ML-r2SCAN meta-GGA predicts that the (10-10) surface plane of Y6NiGa2 (P-62m) has a work function φ of 3.14 eV.

ML-r²SCAN+rVV10 gives the (10-11) surface plane of Al4Te3 (R-3m) a work function φ of 4.33 eV.

ML-r2SCAN meta-GGA gives the (110) surface of NiCu2Au (I4/mmm) a work function φ of 4.76 eV.

ML-r2SCAN meta-GGA gives the (110) surface plane of O3Mo2Al (Cmmm) a work function φ of 3.95 eV.

ML-r2SCAN meta-GGA predicts that the (211) surface plane of Er2Mg3Cu2Pd (I41/a) has a work function φ of 3.45 eV.

ML-r2SCAN meta-GGA gives the (11-24) surface plane of Hf6O (P-31c) a work function φ of 3.69 eV.

ML-r²SCAN+rVV10 predicts that the (011) surface plane of actinium (Ac) (Cmme) has a work function φ of 2.95 eV.

ML-r2SCAN meta-GGA predicts that the (001) surface of Ba6Sc4RhAu8 (P21/m) has a work function φ of 2.17 eV.

ML-r2SCAN meta-GGA gives the (11-22) surface of Cu (P6/mmm) a work function φ of 4.62 eV.

ML-r2SCAN meta-GGA predicts that the (121) surface plane of Ca3La3Te2N2 (Imm2) has a work function φ of 2.59 eV.

ML-r2SCAN meta-GGA gives the (0001) surface plane of Mg2InFe4AgAu4 (P-3m1) a work function φ of 4.26 eV.

ML-r2SCAN meta-GGA predicts that the (110) surface plane of Sc2OsZn (P4/mmm) has a work function φ of 3.97 eV.

ML-r2SCAN meta-GGA gives the (11-1) surface plane of GeCo5 (P2/m) a work function φ of 4.72 eV.

ML-r2SCAN meta-GGA predicts that the (100) surface plane of Ti2Sb (P21/m) has a work function φ of 3.85 eV.

ML-r2SCAN meta-GGA predicts that the (001) surface of NdPdSb2 (P4/nmm) has a work function φ of 4.76 eV.

ML-r2SCAN meta-GGA predicts that the (110) surface plane of NiCo5Se8 (F-43m) has a work function φ of 5.26 eV.

ML-r2SCAN meta-GGA gives the (21-34) surface of Hf2Ta4V5B12C6 (R-3m) a work function φ of 4.21 eV.

ML-r2SCAN meta-GGA gives the (100) surface plane of CuZnS2 (P-4m2) a work function φ of 5.90 eV.

ML-r2SCAN meta-GGA predicts that the (101) surface plane of ZrRuCu (Imma) has a work function φ of 3.38 eV.

ML-r2SCAN meta-GGA predicts that the (111) surface of ZrB (Fm-3m) has a work function φ of 3.66 eV.

ML-r2SCAN meta-GGA gives the (112) surface plane of V2CrCo2Ge3 (I4/mmm) a work function φ of 4.44 eV.

ML-r2SCAN meta-GGA gives the (11-20) surface plane of Y7BeIr16O48 (P31m) a work function φ of 5.53 eV.

ML-r2SCAN meta-GGA predicts that the (111) surface plane of ordered ScSb0.25As0.75 (Cmmm) has a work function φ of 4.25 eV.

ML-DFT-LDA gives the (01-15) surface plane of Ba3Ni2C6 (R-3m) a work function φ of 2.49 eV.